Approximate values from a learned model for possibly hypothetical materials (not calculations):

ML-r2SCAN run on Cs₃Mg₂SbSeO₉ (space group P2, no. 3), temperature: 300 finished: r2SCAN-BTE orientationally averaged lattice thermal conductivity at room temperature in the isotopically pure limit = 2.1 W/m-K
ML-r2SCAN run on V₄NiRu₅ (space group P4/mmm, no. 123) finished: shear modulus G = 103 GPa
ML-r2SCAN+rVV10 run on ordered Mg₀.₁₂₅Zn₀.₈₇₅Se (space group F-43m, no. 216) finished: orientation-averaged linear expansion coefficient α(300 K) = 7 ×10⁻⁶ K⁻¹
ML-r2SCAN+rVV10 with HSE06 band edges run on I41/amd ScPO4(100) on Pca21 ZrO2(110) finished: VBO (ScPO₄ − ZrO₂) = -0.7 eV
ML-r2SCAN run on Zr10Tl4C3 (space group I4/mmm) finished: compression modulus = 124 GPa
ML-HSE06 run on Ba₂P₂TiO₉ (space group P-1, no. 2) finished: high-frequency dielectric constant = 3.1
ML-HSE06 run on Mg₃V₂O₈ (space group R-3m, no. 166), substitutional Mo on the vanadium site (remark: further charges may be stable) finished: charge-state transition level (+1/0) referenced to the VBM = 4.0 eV
ML-r2SCAN with HSE06 band edges run on ordered Sc₀.₁₂₅Ga₀.₈₇₅N (space group Cm, no. 8), substitutional Eu on the Sc site (remark: further charges may be stable) finished: charge-state transition level (+1/0) referenced to the VBM = 0.5 eV
an ML model of the study of a defect (r2SCAN+rVV10, against HSE06's band edges) run on MnGeS₂ (space group Pm, no. 6), H interstitial (remark: further charges may be stable) finished: defect formation energy for a midgap Fermi level, minimized over the allowed atomic chemical potentials = 1.4 eV
ML-r2SCAN with HSE06's shift run on non-crystalline MgO-SiO₂ (molar ratio 55:45) (remark: a learned potential made the glass; this method failed a lab check) finished: estimated Tauc band gap = 5.7 eV
ML-r2SCAN run on crystalline Ta₃NbC₄ on top of a-HfO₂ (remark: a learned potential made the glass) finished: unrelaxed interfacial separation energy per unit area = 1.9 J/m^2
ML-r2SCAN run on CsKNaBP₂ (101) surface (space group P4/nmm, no. 129), from the bulk band edges finished: ionization potential = 2.9 eV
ML-HSE06 + SOC run on Al₀.₅In₀.₅P–Zn₀.₆₈₇₅Hg₀.₃₁₂₅S heterointerface, strained to GaAs (001) (remark: this method failed a lab check) finished: VBO (In₀.₅Al₀.₅P − Hg₀.₃₁₂₅Zn₀.₆₈₇₅S) = 0.4 eV
ML-r2SCAN+rVV10 with HSE06 band edges run on P63/mmc Er(10-11) on R-3m KSmS2(10-14) (remark: this method failed a lab check; 4f levels left out) finished: n-type SBH = 0.2 eV
ML-HSE06 run on HBO₂ (space group R-3m, no. 166) finished: high-frequency dielectric constant = 2.5
ML-HSE06 + SOC run on Ga₀.₈₇₅In₀.₁₂₅N–Al₀.₈₁₂₅In₀.₁₈₇₅N heterointerface, strained to ZnO (0001) (remark: this method failed a lab check) finished: VBO (In₀.₁₂₅Ga₀.₈₇₅N − In₀.₁₈₇₅Al₀.₈₁₂₅N) = 0.4 eV
ML-r2SCAN run on V₃Ni₂Si (space group Fd-3m, no. 227) finished: formation energy = -0.4 eV/atom
ML-r2SCAN+rVV10 run on non-crystalline Al₂O₃-Ta₂O₅-HfO₂ (molar ratio 39.2:27.5:33.3) (remark: a learned potential made the glass) finished: Young modulus = 128 GPa
ML-r2SCAN with HSE06's shift run on non-crystalline Se₄₆Te₄₅Ge₉ (remark: a learned potential made the glass; this method failed a lab check) finished: estimated Tauc band gap = 0.9 eV
ML-r2SCAN run on Ti₂N (space group P4₂/mnm, no. 136) finished: orientation-averaged linear expansion coefficient α(300 K) = 6 ×10⁻⁶ K⁻¹
ML-DD-r2SCANH with spin-orbit coupling run on Cr₃Ag₃Bi₂Se₄S₅ (space group C2/c, no. 15) finished: estimated E_gap = 1.0 eV
ML-r2SCAN run on Ga3Y on amorphous SiO2 (remark: a learned potential made the glass) finished: unrelaxed interfacial separation energy per unit area = 0.9 J/m^2
ML-r2SCAN run on HoTa₃N₆ (10-1) surface (space group P2₁/m, no. 11), from the bulk band edges (remark: 4f levels left out) finished: ionization potential = 5.2 eV
ML-r2SCAN run on HfCo₂Pd₃Pt₂ (space group P4/mmm, no. 123) finished: formation energy = -0.5 eV/atom
ML-r2SCAN run on stack with a mixed oxide of scandium (75%) and strontium (25%) between amorphous SiO₂ and amorphous HfO₂ (remark: a learned potential made the glass; this method failed a lab check; the HfO2 is largely crystalline) finished: Vth change = -0.45 V
ML-r2SCAN, quasi-harmonic to first order run on Y₃CuSe₅ (space group Cmcm, no. 63) finished: r²SCAN orientation-averaged coefficient of linear thermal expansion at room temperature = 13 ×10⁻⁶ K⁻¹
ML-r2SCAN+rVV10 run on non-crystalline TiO₂-GeO₂-La₂O₃ (molar ratio 61.8:25.8:12.4) (remark: a learned potential made the glass) finished: density (d) = 4.6 g/cm³
an ML model of a learned potential run on non-crystalline Se₆₇Ge₃₃ finished: mass per unit volume = 3.9 g/cm³
ML-r2SCAN run on amorphous Si46Hf43Zr11 oxide (remark: a learned potential made the glass) finished: static dielectric constant = 10
ML-r2SCAN+rVV10 run on amorphous Ti41La39Si20 oxide (remark: a learned potential made the glass) finished: density (d) = 4.7 g/cm³
ML-HSE06 run on Cu₂SnF₈ (131) surface (space group C2/m, no. 12), from the bulk band edges finished: ionization potential = 9.9 eV
ML-r2SCAN with HSE06's shift run on amorphous Nb49Hf44Ta7 oxide (remark: a learned potential made the glass; this method failed a lab check) finished: estimated Tauc band gap = 4.3 eV